Approximate values: calculated results with some random noise added.

In the case of N on O's site next to N on O's site in rhombohedral LaAlO3 (R-3c), the ε(2+/1+) − Ev from approximate PBE0 is about 2.6 eV.
Checked the approximate hybrid DFT (HSE06) ε(3-/5-) − Ev for the (Ta_Hf + C_O) complex in polar orthorhombic hafnium oxide (Pca2_1, #29) (remark: some electrons of C_O–Ta_Hf(-5) may be the host's own; C_O–Ta_Hf(-5) may not be converged) and got 6.22 eV.
Within the approximate PBE0 approximation, the ε(0/1-) − Ev for the (F_i + Ti_Zr) complex in monoclinic zirconia (remark: the host may rearrange around Ti_Zr–F_i(0); Ti_Zr–F_i can rearrange into a lower defect) takes the value 2.24 eV.
In approximate PBE0, the ε(0/1-) − Ev associated with N_O in hexagonal lanthanum oxide is about 3.20 eV.
For the (F_O + Al_Y) complex in C-type yttrium oxide, the ε(2+/1+) − Ev expected from approximate DFT (r2SCAN) is about -0.15 eV.
The approximate hybrid DFT (HSE06) data give the ε(2+/1+) − Ev for B on Ga's site next to Ga on As's site in zinc-blende GaAs (F-43m) (remark: B_Ga–Ga_As can rearrange into a lower defect; at or just beyond a band edge in HSE06) as -0.2 eV.
This section concerns interstitial O next to interstitial O in alpha-quartz SiO2 (P3221), whose ε(0/1-) − Ev in approximate DFT (r2SCAN) is 3.40 eV.
With exchange and correlation described by approximate DFT (r2SCAN), the ε(1+/0) − Ev for the (Ge_Y + Ca_Y) complex in C-type yttrium oxide is 0.08 eV.
The approximate PBE0 functional places the ε(2+/1+) − Ev for the (Vac_O + N_O) complex in InGaZnO4 (IGZO) (P2/m, #10, an ordered alloy) at 1.6 eV.
When S on O's site next to Si on Hf's site in monoclinic HfO2 (P21/c) (remark: some electrons of S_O–Si_Hf(-2) may be the host's own; a level of S_O–Si_Hf may be missing) is treated with approximate PBE0, the ε(0/2-) − Ev is 5.18 eV.
As for La on Hf's site next to interstitial Li in monoclinic HfO2 (P21/c) (remark: some electrons of La_Hf–Li_i(-1) may be the host's own), the ε(0/1-) − Ev with approximate DFT (r2SCAN) comes out at 4.9 eV.
As for the (Vac_F + Vac_Ca) complex in cubic calcium fluoride (remark: the host may rearrange around v_Ca–v_F(+2); a lower state of v_Ca–v_F(+2) may be missing; the host may rearrange around v_Ca–v_F(+1)), the ε(2+/1+) − Ev with approximate hybrid DFT (HSE06) comes out at about 0.3 eV.
